# ML estimates for materials that may not exist

We ran ML-r2SCAN on the (11-20) surface plane of Ac1 H1 O1 [R-3m] and found that its E_vac − E_VBM is 4.39 eV.

When Ba3 Cu2 Sb4 Zn2 [P-3m1] is calculated with ML-r2SCAN, the rigidity modulus is 28.9 GPa.

When La3 S2 [R-3m] is calculated with ML-r2SCAN, the B0 is 56 GPa.

When amorphous Si58Al25Li17 oxide is calculated with ML-r2SCAN+rVV10 (remark: a learned potential made the glass), the mass density ρm is 2.38 g/cm3.

We ran ML-r2SCAN+rVV10 with HSE06 band edges on Pnma CuSbS2(001) on P4/nmm PrOI(001) (remark: 4f levels left out) and found that its valence-band edge of the film above that of the substrate is 1.25 eV.

When the (211) surface of Ba5Ga2Sn [I4/mcm] is calculated with ML-r2SCAN, the vacuum work function is 2.30 eV.

When Cr7 Mo1 N24 Sb16 [Pm] is calculated with ML-r2SCAN, the estimated energy gap is 0.00 eV.

When bilayer MoAg2Se4 is calculated with ML-r2SCAN+rVV10 (remark: this method failed a lab check), the interfacial work of separation is 0.290 J/m^2.

We ran ML-DD-RSH-CAM on the point defect O_{F} in F3 Fe1 [R-3c] (remark: further charges may be stable) and found that its acceptor level (0/-) above Ev is 6.23 eV.

We ran ML-HSE06 on H10 Hg2 K4 Zn1 [Cmce] and found that its estimated energy gap is 3.75 eV.

When amorphous SiO2/HfO2 with an oxide layer of 50% Sc and 50% Ta is calculated with ML-r2SCAN (remark: a learned potential made the glass; this method failed a lab check; the HfO2 is largely crystalline), the Vth change is -0.094 V.

When Ca16 Ge15 N1 O48 [P-1] is calculated with ML-r2SCANh, the estimated energy gap is 1.23 eV.